Rough figures, taken from calculations and perturbed at random

fcc Au, Nb_Au + V_Au complex
functional: approximate r2SCAN
hopping barrier for long-range diffusion (in all three dimensions): 2.07 eV

C54 TiSi2, Ag_Ti–V_Ti pair
functional: approximate r2SCAN
energy barrier for diffusion (excluding formation) (along [0 1 1]): 4.32 eV